Surrogate-model predictions

Crystal  Theory  Remark  Work of separation W_sep [J/m2]
tetragonal CoPt(100) deposited on orthorhombic BiVO4(010)  ML-estimated r2SCAN+rVV10  this method failed a lab check: work of separation  1.3
α-Pa(101) deposited on marcasite-type CuSe2(001)  ML-estimated r2SCAN+rVV10  -  4.32
hexagonal Pt2Si3(0001) deposited on body-centered tetragonal In(101)  ML-estimated r2SCAN+rVV10  -  1.95
orthorhombic CuTe(001) deposited on orthorhombic BaAg2(011)  ML-estimated r2SCAN+rVV10  -  0.88